Estimates for ideal, clean interfaces

Calculations on an AuSn(10-11)/Sb2Te(0001) junction with ML-estimated r²SCAN+rVV10 yield a work of separation W_sep of 0.73 J/m^2.